Machine-learning estimates, not calculations

Cmcm TiSi2(021) on Pnma GdGaO3(100); ML-estimated r2SCAN+rVV10 (remark: this method failed a lab check: work of separation); separation work: 1.45 J m-2
TiSi₂(010) (Cmcm) covered by Cr₃C₂(001) (Pnma); ML-estimated r2SCAN+rVV10; separation work: 4.47 J m-2
ZrO₂(110) (Fm3̄m) covered by FeAl₆(100) (Cmcm); ML-estimated r2SCAN+rVV10 (remark: this method failed a lab check: work of separation); separation work: 2.01 J m-2
Cu(100) (Fm3̄m) covered by CoSn(101̄0) (P6/mmm); ML-estimated r2SCAN+rVV10; separation work: 2.95 J m-2
P6/mmm TaB2(0001) on P63/mcm Hf5Al3N(10-11); ML-estimated r2SCAN+rVV10; separation work: 4 J m-2
Ag₂GeO₃(001) (P2₁2₁2₁) covered by Ni₃C(101̄4) (R3̄c); ML-estimated r2SCAN+rVV10 (remark: this method failed a lab check: work of separation); separation work: 2.98 J m-2
CuInO₂(112̄0) (R3̄m) covered by Hf(101̄0) (P6₃/mmc); ML-estimated r2SCAN+rVV10 (remark: this method failed a lab check: work of separation); separation work: 4.25 J m-2
CoSn(202̄1) (P6/mmm) covered by In(110) (I4/mmm); ML-estimated r2SCAN+rVV10; separation work: 1.78 J m-2
Ba₂CaWO₆(112) (I4/m) covered by La₂Hf₂O₇(110) (Fd3̄m); ML-estimated r2SCAN+rVV10; separation work: 1 J m-2
Y₂Si₂O₇(110) (C2/m) covered by TiS₃(101̄) (P2₁/m); ML-estimated r2SCAN+rVV10; separation work: 0.47 J m-2
Pm-3m TiRe(111) on Fm-3m Mg2Si(111); ML-estimated r2SCAN+rVV10 (remark: this method failed a lab check: work of separation); separation work: 3.79 J m-2
corundum-structured In₂O₃(112̄0) covered by V(110); ML-estimated r2SCAN+rVV10 (remark: this method failed a lab check: a work of adhesion's change between two substrates); ideal work of separation (W_sep): 4.28 J m-2
Cmcm Pd3S(111) on Fm-3m NbC(100); ML-estimated r2SCAN+rVV10; separation work: 2.72 J m-2
TlCl(110) (Pm3̄m) covered by HoHg(110) (Pm3̄m); ML-estimated r2SCAN+rVV10 (remark: this method failed a lab check: work of separation); separation work: 1.39 J m-2
Ag₃PS₄(100) (Pmn2₁) covered by AuSn(101̄1) (P6₃/mmc); ML-estimated r2SCAN+rVV10 (remark: this method failed a lab check: work of separation); separation work: 0.79 J m-2
Cmcm YGe(010) on Fddd Sc2Se3(001); ML-estimated r2SCAN+rVV10 (remark: this method failed a lab check: work of separation); separation work: 1.23 J m-2